Rough figures, taken from calculations and perturbed at random.

For ZrS2/ZrSeS bilayer, the approximate r2SCAN+rVV10 with HSE06 band edges electron barrier from the lower sheet into the upper is -0.1 eV.
Within the approximate r²SCAN approximation, the metastable transition level above valence band (+1/0) for the La–vacancy complex (La_{Zr}–Va_{O}) in zircon (ZrSiO4) takes the value 2.94 eV.
For reference, the approximate r²SCAN free energy of segregation to grain boundaries for W-doped hcp-Co at 400 K is about -0.2 eV.
The approximate HSE number for the segregation energy (from the interior of GaP) of an interstitial copper impurity at the film-substrate interface of GaP on Si(001) (1.69×10¹⁴ atoms/cm²) is about -0.70 eV.
The approximate r²SCAN value of the metastable transition level above valence band (0/-1) for a hafnium–oxygen divacancy (Va_{Hf}–Va_{O}) in monoclinic hafnium dioxide (remark: the host may rearrange around v_Hf–v_O(0)) is about 0.8 eV.
The predicted partition energy (inside Si0.5Ge0.5 less inside Si) for an interfacial In_Ge or In_Si defect in the Si0.5Ge0.5/Si(111) heterostructure (1.95×10¹⁴ atoms/cm²) (remark: the alloy is an ordered stand-in), using approximate r²SCAN, is about -0.2 eV.
In approximate HSE, the shift of the band offsets (In0.5Ga0.5As less InP) associated with the N-for-As or N-for-P substitution at the heterointerface of In0.5Ga0.5As on (001)-oriented InP (1.43×10¹⁴ atoms/cm²) is about -0.01 eV.
For the segregation energy per defect of the Ru (10-14) grain boundary with substitutional S at both the loose and tight sites, approximate r²SCAN yields about -2.22 eV.
The short answer is that the approximate r²SCAN migration barrier (within the (0 0 1) plane) for diffusion of the S_{O}-Va_{O} complex in hexagonal lanthanum(III) oxide (P-3m1, no. 164, q=0) (remark: At the highest saddle the closed shell isn't the lowest electronic state; In r2SCAN a state with 2 unpaired electrons is lower at the lowest form or the saddle, and no path was calculated in it) is about 2.80 eV.
